Neural-network predictions (not simulated directly).

Formula & Space group & System & Method & Remark & Result \\
\hline
SrVNiAs2 & I-4m2 & - & ML-r2SCAN & - & heat of formation -0.82 eV per atom \\
As2Se2S & C2/m & - & ML-r2SCANh & - & ε$_{inf}$ 13.1 \\
Sn (100) bonded to PbF$_2$ (110) & - & - & ML-r2SCAN+rVV10 with HSE06 band edges & - & Schottky barrier to the conduction band 2.25 eV \\
TiSb on GaN(000-1) & - & - & ML-r2SCAN with HSE06 band edges & this method failed a lab check & Schottky barrier to the conduction band 0.18 eV \\
AlGaPd$_3$Pt$_2$Au$_2$ & F$\bar{4}$3m, #216 & neutral platinum vacancy, Pt-rich & ML-r2SCAN & - & defect formation enthalpy ΔH$_f$ 0.89 eV \\
Hf2CuGa2 & C2/m & - & ML-r2SCAN & - & plasma frequency 3.43 eV \\
BaS$_3$ (001) with a Ti$_5$Si$_3$ (0001) overlayer, lattice match 3 & - & - & ML-r2SCAN+rVV10 & this method failed a lab check & work of separation 3.87 J/m² \\
amorphous Cu58Ta42 oxide & - & - & ML-r2SCAN+rVV10 & a learned potential made the glass & density 7.06 g/cc \\
Sr$_2$SiS$_4$ & Pnma, #62 & - & ML-r2SCAN, quasi-harmonic to first order & - & mean linear thermal expansion coefficient at 300 K from r2SCAN 9.7 10⁻⁶/K \\
(110)-oriented CoAl$_2$ surface & Fm$\bar{3}$m, #225 & - & ML-RPBE & - & RPBE-calculated oxygen adsorption energy ΔE_O* -1.04 eV \\
La$_2$CuSiC & P4/nmm, #129 & - & ML-HSE06 & - & predicted VBM–CBM gap 0.00 eV \\
InGaAs$_2$/a-Nb$_{0.6}$Sc$_{0.4}$O$_{2.1}$ interface & - & - & ML-r2SCAN with hybrid band edges & a learned potential made the glass; this method failed a lab check & electron injection barrier 1.82 eV \\